Surrogate-model predictions

formula, theory, remark, result
Im-3m Fe(111) on F-43m ZnSe(111)A, estimated r2SCAN+rVV10, this method failed a lab check: work of separation, work of separation per unit area 1.71 J m-2
hexagonal WC(10-10)/tetragonal CoGa₃(100), estimated r2SCAN+rVV10, -, work of separation per unit area 3 J m-2
Fd-3m Bi2Ru2O7(111) on Cmc21 Ag2GeS3(100), estimated r2SCAN+rVV10, this method failed a lab check: work of separation, work of separation per unit area 0.69 J m-2
tetragonal YSi₂(001)/hexagonal NiSb(10-11), estimated r2SCAN+rVV10, -, work of separation per unit area 2.77 J m-2
TiSi₂(010) (Fddd)/monoclinic BiVO₄(110), estimated r2SCAN+rVV10, this method failed a lab check: work of separation, work of separation per unit area 1.12 J m-2
Pm-3m SrZrO3(110) on Fm-3m LiI(100), estimated r2SCAN+rVV10, -, work of separation per unit area 0.65 J m-2
MoSi2-type OsAl₂(001)/cubic LiBr(100), estimated r2SCAN+rVV10, -, work of separation per unit area 0.33 J m-2
Fm-3m Pt(110) on I4/mcm Hf2Ge(101), estimated r2SCAN+rVV10, -, work of separation per unit area 5.48 J m-2
I41md NbAs(001) on Fm-3m ThN(100), estimated r2SCAN+rVV10, -, work of separation per unit area 2.5 J m-2
rhombohedral Sb₂TeSe₂(0001)/cubic InP(111)B, estimated r2SCAN+rVV10, -, work of separation per unit area 0.34 J m-2
hexagonal NbN(10-12)/tetragonal PrOCl(001), estimated r2SCAN+rVV10, this method failed a lab check: work of separation, work of separation per unit area 0.98 J m-2
tetragonal Ta₄N₅(001)/ε-ZnO₂H₂(001), estimated r2SCAN+rVV10, this method failed a lab check: work of separation, work of separation per unit area 1.78 J m-2
cubic YIr₂(111)/1T-PtTe₂(0001), estimated r2SCAN+rVV10, -, work of separation per unit area 2.14 J m-2
C49 ZrSi₂(001)/trigonal CaMg₂As₂(0001), estimated r2SCAN+rVV10, this method failed a lab check: work of separation, work of separation per unit area 0.96 J m-2
cubic Mo₃Ge(111)/hexagonal NbN(10-10), estimated r2SCAN+rVV10, -, work of separation per unit area 3.13 J m-2
cubic CoSi₂(111)/body-centered cubic Ra(110), estimated r2SCAN+rVV10, -, work of separation per unit area 1.69 J m-2
Ce(001) in contact with Ta-terminated tungsten carbide-structured TaN(0001), estimated r2SCAN+rVV10, "this method has passed no lab check, and failed one on pairs that react", interface separation energy 3.5 J m-2
tetragonal TaO₂(100)/rhombohedral Bi₄Te₃(10-14), estimated r2SCAN+rVV10, this method failed a lab check: work of separation, work of separation per unit area 0.63 J m-2
hexagonal LaGa₂(10-12)/δ-TaNi₃(010), estimated r2SCAN+rVV10, -, work of separation per unit area 3.74 J m-2
Ni(111) in contact with Mg-terminated KMgF₃(001), estimated r2SCAN+rVV10, this method failed a lab check: a work of adhesion's change between two substrates, interface separation energy 0.59 J m-2
Fd-3m LaNi2(111) on Fd-3m C(110), estimated r2SCAN+rVV10, this method failed a lab check: work of separation, work of separation per unit area 3.48 J m-2
P6/mmm TaB2(10-11) on R-3 Y6WO12(10-11), estimated r2SCAN+rVV10, this method failed a lab check: work of separation, work of separation per unit area 1.39 J m-2
tetragonal MoB(001)/cubic Cs₂PtCl₆(100), estimated r2SCAN+rVV10, this method failed a lab check: work of separation, work of separation per unit area 0.24 J m-2
Pb(001) on HfC(110) (rock salt structure), estimated r2SCAN+rVV10, "this method has passed no lab check, and failed one on pairs that react", interface separation energy 2.16 J m-2